Q: What does ML-DD-RSH-CAM give for S vacancy in Cu2MoS4 [P1] (remark: further charges may be stable)?
A: The donor level (+/0) above Ev is 0.68 eV.

Task: estimate the ML-r2SCAN+rVV10 with HSE06 band edges result for interstitial Te in Cd3In2Te6 [R3] (remark: further charges may be stable).
Answer: donor level (+/0) above Ev 0.40 eV